Machine-learning estimates, not calculations

Task: estimate the ML-r²SCAN+rVV10 result for V5Si3(101) (I4/mcm) on a CrB4(001) (Pnnm) substrate.
Answer: work of separation (WoS) 4.91 J/m²

Task: estimate the ML-r²SCAN+rVV10 result for RuAl(110) (Pm-3m) on a PbF2(110) (Fm-3m) substrate (remark: this method failed a lab check: work of separation).
Answer: work of separation (WoS) 1.02 J/m²

Q: What does ML-r²SCAN+rVV10 give for P21/m HfS3(001) on Cmcm CsCuO(100)?
A: The work of separation (WoS) is 0.43 J/m².

Task: estimate the ML-r²SCAN+rVV10 result for TiC(100) (Fm-3m) on a ZnSe2(110) (Pa-3) substrate (remark: this method failed a lab check: work of separation).
Answer: work of separation (WoS) 0.9 J/m²

Q: What does ML-r²SCAN+rVV10 give for R3m InSe(0001) on P63mc CdS(10-10)?
A: The work of separation (WoS) is 0.32 J/m².

Q: What does ML-r²SCAN+rVV10 give for YSi2(11-20) (P6/mmm) on a Ta(110) (Im-3m) substrate?
A: The work of separation (WoS) is 3.45 J/m².

Task: estimate the ML-r²SCAN+rVV10 result for a film of Co(0001) on B-terminated TaB2(0001) (aluminium diboride structure) (remark: this method has passed no lab check, and failed one on pairs that react).
Answer: interfacial cleavage energy 4.39 J/m²

Task: estimate the ML-r²SCAN+rVV10 result for I4/mmm In(101) on I4/mmm Ba2ZrO4(110) (remark: this method failed a lab check: work of separation).
Answer: work of separation (WoS) 0.72 J/m²

Q: What does ML-r²SCAN+rVV10 give for Pm-3m LaCd(100) on Im-3m K(100)?
A: The work of separation (WoS) is 0.73 J/m².

Q: What does ML-r²SCAN+rVV10 give for KHoS2(0001) (R-3m) on a Rb2PbCl6(111) (Fm-3m) substrate?
A: The work of separation (WoS) is 0.51 J/m².

Task: estimate the ML-r²SCAN+rVV10 result for Li(110) (Im-3m) on a Ni3Ge(111) (Pm-3m) substrate.
Answer: work of separation (WoS) 2.19 J/m²

Q: What does ML-r²SCAN+rVV10 give for Y3Ge5(011) (Fdd2) on a CuGaS2(101) (I-42d) substrate (remark: this method failed a lab check: work of separation)?
A: The work of separation (WoS) is 1.25 J/m².